Machine-learning estimates, not calculations

Task: estimate the ML-r2SCAN+rVV10 result for Pbam Ru$_{5}$Si$_{3}$(100) on top of C2/m As$_{2}$Te$_{3}$(100) (remark: this method failed a lab check: work of separation).
Answer: work of separation 2.82 J/m²

Task: estimate the ML-r2SCAN+rVV10 result for Pm-3m TbMg(100) on top of I-42d CuGaSe$_{2}$(101) (remark: this method failed a lab check: work of separation).
Answer: work of separation 2.77 J/m²

Task: estimate the ML-r2SCAN+rVV10 result for Pm-3m CuAu$_{3}$(111) on top of C2/m TaTe$_{2}$(20-1).
Answer: work of separation 0.85 J/m²

Task: estimate the ML-r2SCAN+rVV10 result for P42/nmc ZrO2(001) on R-3m B(01-12).
Answer: work of separation 3.1 J/m²

Task: estimate the ML-r2SCAN+rVV10 result for R-3m PdCoO$_{2}$(01-12) on top of P2$_{1}$/m ZrTe$_{3}$(001).
Answer: work of separation 0.75 J/m²

Task: estimate the ML-r2SCAN+rVV10 result for P2/c ScNbO$_{4}$(010) on top of P2/c InNbO$_{4}$(010).
Answer: work of separation 2.03 J/m²

Q: What does ML-r2SCAN+rVV10 give for R-3c InF3(0001) on Fm-3m Be2C(111)?
A: The work of separation is 2.09 J/m².

Task: estimate the ML-r2SCAN+rVV10 result for Pm-3m TbHg(110) on Pm-3m BaSnO3(110) (remark: this method failed a lab check: work of separation).
Answer: work of separation 2.64 J/m²

Task: estimate the ML-r2SCAN+rVV10 result for Pm-3m YPd$_{3}$(100) on top of P6/mmm AlB$_{2}$(10-11).
Answer: work of separation 3.47 J/m²

Q: What does ML-r2SCAN+rVV10 give for P6$_{3}$/mmc Ta$_{3}$AlC$_{2}$(0001) on top of P6/mmm TaB$_{2}$(0001)?
A: The work of separation is 6.61 J/m².

Task: estimate the ML-r2SCAN+rVV10 result for Pmmn CuTe(001) on top of P6$_{3}$/mmc Ho(0001).
Answer: work of separation 1.92 J/m²

Q: What does ML-r2SCAN+rVV10 give for P6$_{3}$mc Ru$_{7}$B$_{3}$(0001) on top of Fm-3m CdF$_{2}$(111) (remark: this method failed a lab check: work of separation)?
A: The work of separation is 1.36 J/m².